Estimates, from a fitted model

# ML-estimated Debye temperature [K]; ML-estimated Young's modulus E [GPa]
RbLa2Te5Ag3 | 160, 41.7
Ni3FeGe | 400, 195
InBiTe | 140, 39.1
Tb(Sb3Ru)4 | 260, 130
SrNi2 | 250, 83
Cd0.8Zn0.2Te2 | 180, 48.9
Ba(SbO2)2 | 220, 41.4
Ge1.9O7Si0.1Yb2 | 460, 191
TeFePO | 240, 65
Gd0.5Ho0.5 | 180, 60
ZnSbTe3 | 170, 38.3
Hg2Re2O7 | 290, 147
Se3In7 | 180, 45.6
Sn0.32In0.68Te | 170, 42.2
Ga2Bi2In | 130, 40.0
Co2ErGe | 360, 178
AgGaCl4 (space group P212121) | 140, 14.1
Ba0.85Ir4As11.7Sb0.3 | 310, 176
MoOsSi | 410, 345
hexagonal TiAl0.8Ga0.2Au (space group P63/mmc, no. 194) | 310, 161
Si(CeSn)6 | 220, 83
CaLaPO | 340, 102
orthorhombic CoRhRuTa (space group Pmmm, no. 47) | 410, 351
LaSnIr | 230, 113
Ca0.24Sr0.76Pd3P | 230, 116
SrPN | 360, 94
Y3Te4Sn4 | 220, 72
ScC6S12 | 190, 12.9
Co0.95Ni0.05Cl2 | 210, 31.4
NaAl0.99Zn0.01Ge | 280, 53
Sc2InOs | 300, 140
Sr2CuS0.34W0.66O6 | 370, 131